These calculated values have been blurred a little, so none is exact

We ran approximate hybrid DFT (HSE06) on a defect pair of a Si-for-Hf substitution and a Si-for-Hf substitution in monoclinic hafnium(IV) oxide and found that its (+/0) level relative to the valence band maximum is 1.46 eV.